Neural-network predictions for real and hypothetical materials (not simulated directly).

ML-r2SCAN+rVV10 with HSE06 band edges run on MgAg(100) [Pm-3m] on top of CuGaO2(01-12) [R-3m] (remark: this method failed a lab check) finished: Schottky barrier Φ_n = 0.51 eV
ML-r2SCAN+rVV10 with HSE06 band edges run on PtTe(0001) [R-3m] on top of CaS(100) [Fm-3m] (remark: this method failed a lab check) finished: Schottky barrier Φ_n = 2.40 eV